Estimates for ideal, clean interfaces

Compound, Theory, Remark, Work of separation [J/m²]
C2/m CuAl(001) on P4/mmm TiAl(001), ML-predicted r2SCAN+rVV10, -, 4.65
indium (101) on an O-terminated PtCoO2 (01−11) substrate, ML-predicted r2SCAN+rVV10, "this method has passed no lab check, and failed one on pairs that react", 2.06
vanadium pentoxide (001) covered by Ti2GaC (0001), ML-predicted r2SCAN+rVV10, this method failed a lab check: work of separation, 5.12
indium (101) covered by Ti5Te4 (110), ML-predicted r2SCAN+rVV10, -, 0.7
indium fluoride (10-14) covered by Ba2HfS4 (001), ML-predicted r2SCAN+rVV10, -, 1.35
trinickel diselenide (10-11) covered by Zr3Al3C5 (0001), ML-predicted r2SCAN+rVV10, -, 2.01
strontium titanate (100) covered by SrGa4 (112), ML-predicted r2SCAN+rVV10, this method failed a lab check: work of separation, 1.02
Mo3B2 (100) covered by SrGa4 (103), ML-predicted r2SCAN+rVV10, -, 2.78
I4/mcm W5Si3(100) on R-3 Mo3Te4(10-11), ML-predicted r2SCAN+rVV10, -, 1.78
Cs2P3 (100) covered by V3B2 (110), ML-predicted r2SCAN+rVV10, this method failed a lab check: work of separation, 2.16
Pt3Te4 (0001) covered by niobium arsenide (001), ML-predicted r2SCAN+rVV10, -, 2.41
Fm-3m Au(110) on R-3m SrZrN2(10-14), ML-predicted r2SCAN+rVV10, this method failed a lab check: work of separation, 1.47